# Output of a DFT surrogate for known or invented materials

According to ML-r²SCAN, Sn$_{2}$TaRh$_{5}$B$_{2}$ (P4/mbm) has a R at λ = 550 nm of 50.0 %.
At the ML-r2SCAN+rVV10 shifted to the HSE06 gap level, C$_{7}$F$_{8}$N$_{2}$Se (P2$_{1}$/c) shows an absorption threshold for vertical transitions at α = 1 μm⁻¹ of 3.56 eV.
At the ML-r²SCAN level, Pd$_{6}$ZrP (R$\bar{3}$) shows a ρλ along the worst axis of 23.5 ×10⁻¹⁶ Ω m².
According to ML-r2SCAN + spin-orbit coupling, K$_{2}$LiAlCl$_{6}$ (P$\bar{3}$m1) has a coefficient α of the SOC-induced valence-band spin splitting of 0.0000 eV Å.
At the ML-r²SCAN level, KEuF$_{3}$ (Pm$\bar{3}$m) shows a 700–1350 nm absorption cross section per volume of a sphere in water in the small-particle limit of 2.92 μm²/μm³.
According to ML-r2SCAN+rVV10, ZrRhCu$_{2}$ (I4/mmm) has an interband part of Im ε(ω) at a photon energy of 0.75 eV of 8.7.
According to ML-r²SCAN, CrNiAu (Pmc2$_{1}$) has an energy of the lowest non-ferromagnetic order relative to the ferromagnetic state of -199 meV per magnetic atom.
According to ML-r²SCAN, SrN$_{3}$Mg$_{3}$ (Cmmm) has a negative of the ratio of the real to the imaginary part of the permittivity at 633 nm of 0.01.
According to ML-HSE06, LaKI$_{4}$ (I4/mcm) has a predicted min. direct gap of 3.62 eV.
At the ML-r2SCAN+rVV10 level, InTiSe$_{2}$ (I4/mcm) shows a vibrational contribution to the free energy at 600 K of -206 meV/atom.
According to ML-r²SCAN, Rh2Pd (Immm) has a reflectance at the dip of 73.7 %.
At the ML-r²SCAN level, Fr2BaNb2O7 (I4/mmm) shows a cohesive energy with SOC of 5.81 eV/atom.
At the ML-r²SCAN level, Ba5CaMg6 (Immm) shows an interband part of Im ε(ω) at a photon energy of 3 eV of 5.73.
According to ML-r2SCAN+rVV10, Pb$_{3}$SbTe$_{4}$ (Pn$\bar{3}$) has an interband part of Im ε(ω) at a photon energy of 1.25 eV of 23.5.
At the ML-r²SCAN level, Ag$_{2}$In$_{2}$TeSe$_{3}$ (C2) shows a frequency of the highest longitudinal optical (LO) mode at the Γ point of 218 cm^-1.
At the ML-r²SCAN level, YTaVFeNiMo (Amm2) shows an unscreened Drude plasma energy of 2.56 eV.